Neural-network predictions for possibly hypothetical materials (not first-principles results)

crystal & space group & system & functional & result \\
\hline
Rb$_3$BSe$_3$ & C2/c, #15 & - & ML-r2SCAN+rVV10 & effective mass (holes) 3.6 m_0 \\
Na$_3$Sb & P6$_3$/mmc, #194 & (11$\bar{2}$4) slab & ML-r2SCAN+rVV10 & ionization energy 2.99 eV \\
Cs$_2$HgO$_2$(001) grown on monoclinic ZrO$_2$(110) & - & - & ML-r2SCAN+rVV10 with HSE06 band edges & valence-band edge of the film above that of the substrate 0.64 eV \\
Dy$_2$Sc$_3$Si$_5$ & C2/c, #15 & (010) slab & ML-r2SCAN meta-GGA & workfunction 3.69 eV \\
PtB$_{26}$N$_{27}$ & P1, #1 & - & ML-r2SCAN meta-GGA & electron effective mass m* 4.8 m_0 \\
N in Au at 850 K & - & - & ML-r2SCAN meta-GGA & Gibbs free energy of grain boundary segregation -0.29 eV \\
Zn$_3$OS$_2$ & Fdd2, #43 & (100) slab, from the bulk band edges & ML-HSE06 hybrid DFT & ionization energy 6.69 eV \\
Ba$_2$Sr$_{17}$ & R$\bar{3}$m, #166 & (10$\bar{1}$1) slab & ML-r2SCAN meta-GGA & workfunction 2.52 eV \\
Ca impurity in Ta at T = 800 K & - & - & ML-r2SCAN meta-GGA & Gibbs free energy of grain boundary segregation -1.16 eV \\
Be$_8$Se$_7$S & Fmm2, #42 & Be vacancy migration, ion charge: 2, path: the easiest & ML-r2SCAN on a learned potential's paths & E$_{mig}$ 1.43 eV \\
CdLi$_2$SnSe$_2$S$_2$ & C2, #5 & - & ML-HSE06 hybrid DFT & optical dielectric constant 4.93 \\
ThGeSn & P$\bar{6}$2m, #189 & - & ML-PBEsol+SOC & resistivity ρ at 300 K 44.8 μΩ cm \\